Machine-learning estimates, not calculations

Compound; Theory; Remark; Result
body-centered cubic Li(111)/γ-Ni(100); ML-predicted r2SCAN+rVV10; -; ideal work of separation (W_sep) 2.7 J/m2
rhombohedral KErTe2(0001)/rhombohedral Sr2NBr(0001); ML-predicted r2SCAN+rVV10; -; ideal work of separation (W_sep) 0.2 J/m2
NaCl-type TbAs(100)/L12 TmIn3(100); ML-predicted r2SCAN+rVV10; -; ideal work of separation (W_sep) 1.4 J/m2
Pnma Ni3B(010) on R-3c NaNO3(0001); ML-predicted r2SCAN+rVV10; this method failed a lab check: work of separation; ideal work of separation (W_sep) 0.9 J/m2
tetragonal Y2BiO2(101)/tetragonal Pt2Si(101); ML-predicted r2SCAN+rVV10; -; ideal work of separation (W_sep) 1.5 J/m2
orthorhombic BiTi8O7(010)/tetragonal Ta2Ni(101); ML-predicted r2SCAN+rVV10; -; ideal work of separation (W_sep) 3.2 J/m2
cubic TiRu(110)/orthorhombic CoB(001); ML-predicted r2SCAN+rVV10; -; ideal work of separation (W_sep) 4.6 J/m2
C2/m Gd3BiO3(100) on Pm-3m KTaO3(110); ML-predicted r2SCAN+rVV10; -; ideal work of separation (W_sep) 1.8 J/m2
anti-ThCr2Si2-type Gd2BiO2(103)/body-centered cubic Ta(110); ML-predicted r2SCAN+rVV10; -; ideal work of separation (W_sep) 2.7 J/m2
SrO-terminated SrTiO3(001) (cubic perovskite structure) with a Sr(111) overlayer; ML-predicted r2SCAN+rVV10; this method failed a lab check: a work of adhesion's change between two substrates; separation work 0.7 J/m2
tetragonal CuAu(101)/monoclinic SrGa4O7(100); ML-predicted r2SCAN+rVV10; this method failed a lab check: work of separation; ideal work of separation (W_sep) 1.7 J/m2
hexagonal CuS(0001)/CsCl-type ErMg(110); ML-predicted r2SCAN+rVV10; -; ideal work of separation (W_sep) 3.4 J/m2
tetragonal Ta5Si3(110)/tetragonal Nb3Si(110); ML-predicted r2SCAN+rVV10; -; ideal work of separation (W_sep) 5.1 J/m2
P-6m2 LiPd(10-11) on Pnma Co2Si(001); ML-predicted r2SCAN+rVV10; -; ideal work of separation (W_sep) 3.1 J/m2
I-4 Ni3P(110) on Fd-3m Si(110); ML-predicted r2SCAN+rVV10; this method failed a lab check: work of separation; ideal work of separation (W_sep) 2.6 J/m2
cubic Li2Te(110)/cubic AlAs(110); ML-predicted r2SCAN+rVV10; -; ideal work of separation (W_sep) 0.4 J/m2
Pnma IrSi(011) on Ibam Ba2ZnSb2(011); ML-predicted r2SCAN+rVV10; this method failed a lab check: work of separation; ideal work of separation (W_sep) 1.6 J/m2
trigonal SrZn2As2(10-11)/orthorhombic LaAsTe(001); ML-predicted r2SCAN+rVV10; -; ideal work of separation (W_sep) 0.8 J/m2
tetragonal Dy2O2Te(103)/tetragonal BaTe3(100); ML-predicted r2SCAN+rVV10; -; ideal work of separation (W_sep) 0.4 J/m2
tetragonal Nb3B2(110)/D0a Cu3Al(100); ML-predicted r2SCAN+rVV10; -; ideal work of separation (W_sep) 3.7 J/m2
P4/nmm HfSiS(001) on Cmmm Ta5B6(010); ML-predicted r2SCAN+rVV10; -; ideal work of separation (W_sep) 1.3 J/m2
P63/mmc CuS(0001) on P63/m Sr3GaN3(0001); ML-predicted r2SCAN+rVV10; this method failed a lab check: work of separation; ideal work of separation (W_sep) 1.4 J/m2
marcasite-type NiSb2(010)/tetragonal Th2N2Te(101); ML-predicted r2SCAN+rVV10; this method failed a lab check: work of separation; ideal work of separation (W_sep) 0.9 J/m2
P4/mmm TaRu(101) on Pnma MoGe2(001); ML-predicted r2SCAN+rVV10; -; ideal work of separation (W_sep) 4 J/m2
hexagonal close-packed Os(10-10)/antifluorite K2S(111); ML-predicted r2SCAN+rVV10; this method failed a lab check: work of separation; ideal work of separation (W_sep) 0.9 J/m2
P4/mmm MnIr(110) on Pbcn Mo2C(101); ML-predicted r2SCAN+rVV10; -; ideal work of separation (W_sep) 4.3 J/m2
tetragonal NaMgAs(001)/rhombohedral RbNdS2(10-14); ML-predicted r2SCAN+rVV10; -; ideal work of separation (W_sep) 0.7 J/m2
cubic Cu3TaSe4(110)/cubic YNiBi(110); ML-predicted r2SCAN+rVV10; -; ideal work of separation (W_sep) 1.2 J/m2
HfO2(010) [Pbca]/monoclinic La2SiO5(100); ML-predicted r2SCAN+rVV10; -; ideal work of separation (W_sep) 1.9 J/m2
hexagonal TaB2(10-11)/hexagonal Co(10-11); ML-predicted r2SCAN+rVV10; -; ideal work of separation (W_sep) 3.9 J/m2
P6/mmm LaZn5(0001) on P63/mmc Na3Sb(10-10); ML-predicted r2SCAN+rVV10; this method failed a lab check: work of separation; ideal work of separation (W_sep) 1.1 J/m2
413 MAX phase AlTi4N3(0001)/orthorhombic Pd3Te2(010); ML-predicted r2SCAN+rVV10; -; ideal work of separation (W_sep) 3.7 J/m2